{"formula": "MoS2 monolayer covered by In0.5La0.5O0.91N0.39", "xc": "ML-r2SCAN with hybrid band edges", "remark": "a learned potential made the glass; this method failed a lab check", "conduction band offset (insulator relative to the semiconductor) [eV]": 1.38}
{"formula": "Si covered by Ge0.7Hf0.3O1.22N0.52", "xc": "ML-r2SCAN with hybrid band edges", "remark": "a learned potential made the glass; this method failed a lab check", "conduction band offset (insulator relative to the semiconductor) [eV]": 0.65}